formula; space group; system; theory; remark; result
cubic LaAu2Sn(110) slab; Fm-3m; -; ML-RPBE; -; adsorption energy of C by RPBE 3.56 eV
tetragonal HfCaMn2Bi2H2; P4mm; -; ML-HSE06; -; energy of formation -0.39 eV per atom
tetragonal V3Ru5B2; P4/mbm; -; ML-r2SCAN; -; bulk modulus 297 GPa
rhombohedral Ti8CN4; R-3m; -; ML-r2SCAN; -; shear modulus 109 GPa
monoclinic Ce3InN; P21/m; -; ML-HSE06; -; estimated band gap 0.00 eV
amorphous Sc/Y-doped SiO2 (6 cation % Sc and 6 cation % Y); -; -; ML-r2SCAN; a learned potential made the glass; formation energy -2.99 eV/atom
amorphous SiO2/HfO2 with a mixed-oxide dipole layer (50% Al, 50% Gd); -; -; ML-r2SCAN; "a learned potential made the glass; this method failed a lab check; the HfO2 is largely crystalline"; threshold shift -0.207 V
1L arsenene on a Pb(100) electrode; -; -; ML-r²SCAN+rVV10; -; unrelaxed work of separation 0.35 J/m²
monoclinic ordered Ta0.5Nb0.5W2; C2/m; -; ML-r2SCAN; -; mean linear thermal expansion at 300 K 4.8 ppm/K
MgScO(BO3); Pnma; -; ML-r2SCAN; -; electronic permittivity 3.29
Ca3Be4Zn4; R3m; -; ML-r2SCAN; -; plasma frequency 4.35 eV
rhombohedral Na2BaCaYTeSe3; R3m; -; ML-HSE06 with spin-orbit coupling; -; estimated band gap 0.00 eV
Rb3CeBi2S6; P21; -; ML-r²SCAN and r²SCAN+rVV10; -; static permittivity 18.6
orthorhombic C6H6CdN5; Pmmn; -; ML-HSE06; -; electronic permittivity 2.72
amorphous Si-Zn-Mg-O (cation ratio Si:Zn:Mg = 64:23:13); -; -; ML-r²SCAN with HSE06's shift; "a learned potential made the glass; this method failed a lab check"; estimated Tauc gap 4.90 eV
trigonal Ca2IrC; P31m; -; ML-PBEsol; -; resistivity at 300 K 13.5 μΩ cm
4H SiC(11-20)/Pmmn RuB2(110) interface; -; -; ML-r²SCAN+rVV10; this method failed a lab check; work of separation 3.28 J/m²
antifluorite potassium telluride; -; at 300 K; ML-r²SCAN+rVV10; -; isotopically pure lattice thermal conductivity 2.77 W/(m K)
Cd2AlSbSe2; R3m; (11-20) surface, from the bulk band edges; ML-r2SCAN; -; ionization potential 5.22 eV
Ba4Mg2NdAgHf8O24; Pm; -; ML-r2SCAN; -; mean lattice thermal conductivity with one isotope of each element at 300 K by the Boltzmann equation in r2SCAN 1.87 W/(m K)
Pb5Bi2S8; C2/m; (20-1) surface; ML-r2SCAN; -; surface energy 0.24 J/m²
Re2P/diamond(100) interface; -; -; ML-r²SCAN with HSE06 band edges; this method failed a lab check; electron barrier 4.41 eV
C impurity in HCP Co at T = 600 K; -; -; ML-r2SCAN; -; free energy of segregation to grain boundaries -0.56 eV
monolayer PdS2 on Co(10-10); -; -; ML-r²SCAN+rVV10; -; unrelaxed work of separation 2.86 J/m²
monoclinic Ba2Mg3F10; C2/m; sulfur at the fluorine position; ML-r²SCAN with HSE06 band edges; further charges may be stable; transition level above valence band (+1/0) 3.31 eV
V2RuGe6; C222; (101) surface; ML-r2SCAN; -; surface energy 1.24 J/m²
AlAsP (P fraction 0.0625)/In0.5Al0.5As0.25P0.75 heterojunction grown on In0.625Ga0.375P(001); -; -; ML-HSE06 + SOC; this method failed a lab check; electron barrier from the first layer into the second 0.13 eV
amorphous Al2O3–TcSi3 interface; -; -; ML-r2SCAN; a learned potential made the glass; unrelaxed work of separation 1.33 J/m²
rhombohedral Fr4Cs2Eu3Ag3Br18; R3m; -; ML-r²SCAN+rVV10; -; shear modulus 7.3 GPa
tetragonal Cs2AlTi2BO8; I-42d; -; ML-r2SCAN; -; bulk modulus 89 GPa
Pm-3m HoRh(110)/F-43m BN(110) Schottky contact; -; -; ML-r²SCAN+rVV10 with HSE06 band edges; "this method failed a lab check; 4f levels left out"; electron barrier 2.84 eV
amorphous hafnium-tellurium-selenium (19 at.% Hf, 20 at.% Te and 61 at.% Se); -; -; ML-r2SCAN; a learned potential made the glass; static dielectric constant 19.1